Machine-learning estimates, not calculations

cubic MgPd (110)/rhombohedral CaCN2 (01-12) stack by ML-r2SCAN+rVV10 (remark: this method failed a lab check: work of separation) => work of separation W_sep 0.67 J m⁻²
trigonal Ge2As2Te5 (0001)/orthorhombic NaAlF4 (010) stack by ML-r2SCAN+rVV10 => work of separation W_sep 0.23 J m⁻²
tetragonal MoSi2 (001)/cubic Fe (100) stack by ML-r2SCAN+rVV10 => work of separation W_sep 4.54 J m⁻²
trigonal TiSe2 (0001)/rhombohedral CaSnF6 (01-12) stack by ML-r2SCAN+rVV10 (remark: this method failed a lab check: work of separation) => work of separation W_sep 0.12 J m⁻²
hexagonal Pd2Ge (10-10)/CsCl-type SmRh (110) stack by ML-r2SCAN+rVV10 => work of separation W_sep 2.9 J m⁻²
Y(0001) on LaScO3(100) (orthorhombic perovskite structure) by ML-r2SCAN+rVV10 (remark: this method failed a lab check: a work of adhesion's change between two substrates) => work of separation W_sep 1.98 J m⁻²
P63/mmc Zn(0001) on Pm-3m LaCd(100) by ML-r2SCAN+rVV10 => work of separation W_sep 2.14 J m⁻²
hexagonal Ti5Si3 (10-11)/orthorhombic SnS (100) stack by ML-r2SCAN+rVV10 (remark: this method failed a lab check: work of separation) => work of separation W_sep 2.17 J m⁻²
trigonal Sm2O2S (01-11)/tetragonal CsAgO (110) stack by ML-r2SCAN+rVV10 => work of separation W_sep 0.61 J m⁻²
fcc Al (111)/α-V2C (010) stack by ML-r2SCAN+rVV10 => work of separation W_sep 3.51 J m⁻²
trigonal Sb2Te (0001)/monoclinic LaVO4 (001) stack by ML-r2SCAN+rVV10 (remark: this method failed a lab check: work of separation) => work of separation W_sep 0.29 J m⁻²
I-42d AgInS2(110) on I-42d CdSiAs2(110) by ML-r2SCAN+rVV10 => work of separation W_sep 1.27 J m⁻²
cubic PbTe (100)/cubic GaN (100) stack by ML-r2SCAN+rVV10 => work of separation W_sep 2.06 J m⁻²
CrB-type NiB (110)/trigonal SiO2 (10-10) stack by ML-r2SCAN+rVV10 (remark: this method failed a lab check: work of separation) => work of separation W_sep 1.96 J m⁻²
Cmcm HfGe2(010) on I4/mcm Mo2B(001) by ML-r2SCAN+rVV10 => work of separation W_sep 4.56 J m⁻²
film of Fe (110) on Y2SiO5 (001) by ML-r2SCAN+rVV10 (remark: this method failed a lab check: a work of adhesion's change between two substrates) => work of separation W_sep 1.11 J m⁻²
Ti(0001) on N-ended Ta2N(−12−11) (ε-Fe2N structure) by ML-r2SCAN+rVV10 (remark: this method has passed no lab check, and failed one on pairs that react) => work of separation W_sep 4.72 J m⁻²
c-BN (110)/SiC (110) (F-43m) stack by ML-r2SCAN+rVV10 => work of separation W_sep 1.89 J m⁻²
R-3 Mo3Te4(01-12) on Fm-3m K2SnCl6(110) by ML-r2SCAN+rVV10 (remark: this method failed a lab check: work of separation) => work of separation W_sep 0.43 J m⁻²
hexagonal Mg (10-10)/monoclinic ScTaO4 (110) stack by ML-r2SCAN+rVV10 (remark: this method failed a lab check: work of separation) => work of separation W_sep 1.05 J m⁻²
hexagonal Hf (0001)/cubic VH2 (110) stack by ML-r2SCAN+rVV10 => work of separation W_sep 3.5 J m⁻²
Pm-3m LaMg(110) on Fd-3m CoAl2O4(111) by ML-r2SCAN+rVV10 (remark: this method failed a lab check: work of separation) => work of separation W_sep 2.26 J m⁻²
hexagonal Nb4AlC3 (0001)/cubic Nb3Pt (111) stack by ML-r2SCAN+rVV10 => work of separation W_sep 4.13 J m⁻²
film of Sr (111) on CaTiO3 (100) by ML-r2SCAN+rVV10 (remark: this method failed a lab check: a work of adhesion's change between two substrates) => work of separation W_sep 1.17 J m⁻²
monoclinic CoGe (001)/tetragonal Cu2CdSiTe4 (001) stack by ML-r2SCAN+rVV10 (remark: this method failed a lab check: work of separation) => work of separation W_sep 1.58 J m⁻²
hexagonal Pd2Ge (11-21)/hexagonal MoS2 (0001) stack by ML-r2SCAN+rVV10 (remark: this method failed a lab check: work of separation) => work of separation W_sep 0.65 J m⁻²
cubic SrTl (100)/body-centered tetragonal In (110) stack by ML-r2SCAN+rVV10 => work of separation W_sep 1.38 J m⁻²
C2/c Ta6S(001) on R3m InSe(0001) by ML-r2SCAN+rVV10 (remark: this method failed a lab check: work of separation) => work of separation W_sep 2.06 J m⁻²
Fm-3m PbSe(110) on P21/c SrNb2O6(010) by ML-r2SCAN+rVV10 => work of separation W_sep 0.57 J m⁻²
cubic HfRu (110)/trigonal SrMg2Sb2 (0001) stack by ML-r2SCAN+rVV10 (remark: this method failed a lab check: work of separation) => work of separation W_sep 1.7 J m⁻²
tetragonal TiGa3 (112)/tetragonal BiOF (001) stack by ML-r2SCAN+rVV10 (remark: this method failed a lab check: work of separation) => work of separation W_sep 0.92 J m⁻²
monoclinic ZrTe3 (001)/cubic Li2S (110) stack by ML-r2SCAN+rVV10 (remark: this method failed a lab check: work of separation) => work of separation W_sep 0.35 J m⁻²